ML-r²SCAN+D3 gives a-Te-O-Si-Ge (37 at.% O, 9 at.% Si and 3 at.% Ge, balance Te) (remark: a learned potential made the glass) a predicted gap without tail states of 1.47 eV.

ML-hybrid DFT (HSE06) predicts that a-Se-Te-Ge (17 at.% Te and 12 at.% Ge, balance Se) (remark: a learned potential made the glass) has a predicted gap without tail states of 1.91 eV.

ML-DFT (r2SCAN) predicts that amorphous Sb85Ta15 oxide (remark: a learned potential made the glass) has a predicted band gap including tail states of 2.56 eV.

ML-r²SCAN+D3 gives a-Se-As-Ga-Ge (21 at.% As, 14 at.% Ga and 7 at.% Ge, balance Se) (remark: a learned potential made the glass) a predicted gap without tail states of 1.67 eV.

ML-hybrid DFT (HSE06) predicts that amorphous Si59Ta23Sc18 oxynitride with 20% N (remark: a learned potential made the glass) has a predicted band gap including tail states of 4.03 eV.

ML-hybrid DFT (HSE06) predicts that a-As-S (46 at.% S, balance As) (remark: a learned potential made the glass) has a predicted gap without tail states of 2.35 eV.

ML-hybrid DFT (HSE06) predicts that amorphous Al60S36Ta4 oxynitride with 32% N (remark: a learned potential made the glass) has a predicted band gap including tail states of 4.01 eV.

ML-hybrid DFT (HSE06) gives amorphous magnesium yttrium tantalum oxide (Mg<sub>0.7</sub>Y<sub>0.2</sub>Ta<sub>0.1</sub>O<sub>1.25</sub>) (remark: a learned potential made the glass) a predicted band gap including tail states of 4.75 eV.

ML-hybrid DFT (HSE06) predicts that a-Se-Ge-Sb (9 at.% Ge and 7 at.% Sb, balance Se) (remark: a learned potential made the glass) has a predicted gap without tail states of 2.07 eV.

ML-hybrid DFT (HSE06) gives amorphous Si27As21S52 (remark: a learned potential made the glass) a predicted gap without tail states of 3.02 eV.

ML-DFT (r2SCAN) gives a-Si<sub>20.9</sub>Al<sub>14.9</sub>Sr<sub>4.4</sub>O<sub>41.8</sub>N<sub>17.9</sub> (remark: a learned potential made the glass) a predicted band gap including tail states of 3.49 eV.

ML-r²SCAN+D3 gives a-Ga-Sb-Se-Ge (29 at.% Sb, 28 at.% Se and 12 at.% Ge, balance Ga) (remark: a learned potential made the glass) a predicted gap without tail states of 1.34 eV.